titanium (0001)–Zr-ended orthorhombic perovskite-structured calcium zirconate (010) interface by ML-r2SCAN+rVV10 with HSE06 band edges -> Schottky barrier to the conduction band 1.3 eV
Al2 Mo1 Re1 (P21), (010) surface plane by ML-DFT-r2SCAN -> surface energy σ 2.2 J/m2
a-La0.49Al0.26Si0.25O1.625 by an ML model of a learned potential -> mass density 4.7 g/cm^3
Ge1 La4 P1 Se2 (P2/m) by ML-r2SCAN+rVV10 -> ΔE_f -1.9 eV/atom
As3 Zn1 (P63/mmc), (0001) surface plane by ML-RPBE -> E_ads(O) from RPBE 0.8 eV
Ba2 Co2 In1 La1 O8 (P-1), magnesium substitutional on lanthanum (Mg_{La}), growth conditions most conducive to defect formation by ML-r2SCAN with HSE06 band edges (remark: further charges may be stable) -> defect formation energy at mid-gap 1.5 eV
monoclinic bismuth scandate (010) contacted by cubic Ti3AlN (110) by ML-r2SCAN+rVV10 with HSE06 band edges (remark: this method failed a lab check) -> Schottky barrier to the conduction band 0.7 eV
Fe1 Ge2 S5 Sn1 (I4/mcm), (112) surface plane by ML-DFT-r2SCAN -> surface energy σ 0.2 J/m2
Ba1 O6 Sb2 (P-31m), interstitial oxygen (O_{i}), growth conditions most conducive to defect formation by ML-r2SCAN with HSE06 band edges (remark: further charges may be stable) -> defect formation energy at mid-gap 2.7 eV
Ga2 Se5 (I4/m) by ML-r2SCAN+rVV10 -> hole effective mass 0.7 m_e
a-SiO2 with an AlIr metal gate by ML-DFT-r2SCAN (remark: a learned potential made the glass) -> unrelaxed W_sep 1.0 J/m2
LaCrFe2O6 (R3) by ML-r2SCAN+U -> predicted energy gap 1.9 eV
Ni2Ga3/diamond (110) Schottky junction by ML-r2SCAN with HSE06 band edges (remark: this method failed a lab check) -> Schottky barrier to the conduction band 4.3 eV
scandium diboride/gallium nitride (10-10) Schottky junction by ML-DFT-r2SCAN -> energy per unit interface area 1.1 J/m2
film of hafnium oxide (100) [Pca21] on orthorhombic Ba3GeO (010) by ML-r2SCAN+rVV10 with HSE06 band edges -> VBO (HfO2 relative to Ba3GeO) -5.0 eV
In4 Pt2 Zr5 (Pbam), (110) surface plane by ML-DFT-r2SCAN -> surface energy σ 1.5 J/m2
cobalt disilicide (110)/1L-GaS by ML-r2SCAN+rVV10 with HSE06 band edges (remark: this method failed a lab check) -> Schottky barrier to the conduction band 0.8 eV
nickel monoaluminide (110)–tugarinovite-structured molybdenum dioxide (−101) interface by ML-r2SCAN+rVV10 (remark: this method failed a lab check) -> interfacial cleavage energy 1.4 J/m2
Ca1 Cu2 Hf1 (P63/mmc) by ML-DFT-r2SCAN -> ΔE_f -0.1 eV/atom
Be1 Cu2 Ge1 O4 (I-4), neutral copper-site vacancy (V_{Cu}), at the Cu-rich extreme by ML-DFT-r2SCAN -> E_form -0.3 eV
O2 S4 Zr9 (P-3c1), neutral sulfur-site vacancy (V_{S}), at the S-rich extreme by ML-DFT-r2SCAN -> E_form 4.1 eV
a-Ge29Sb30Si11Te30 by ML-r2SCAN+rVV10 (remark: a learned potential made the glass) -> mass density 5.4 g/cm^3
C1 O4 Sc4 (Cmc21), scandium antisite on the carbon site (Sc_{C}), growth conditions most conducive to defect formation by ML-r2SCAN with HSE06 band edges (remark: further charges may be stable) -> defect formation energy at mid-gap 3.6 eV
BiScO3/BiAl0.25Sc0.75O3 on SrHfO3(001) by an ML model of a dielectric-dependent hybrid + SOC (remark: this method failed a lab check) -> CBO (BiAl0.25Sc0.75O3 relative to BiScO3) -0.1 eV